According to ML-r²SCAN+D4, trigonal CsS2Sc(02-21) surface in P3121 has a valence band maximum below the vacuum level of 4.59 eV.